Surrogate-model predictions

[ML-predicted r2SCAN+rVV10] ScGe(111) (Cmcm)/CsO(011) (Immm) interface (remark: this method failed a lab check: work of separation): work of separation W_sep = 0.38 J m⁻²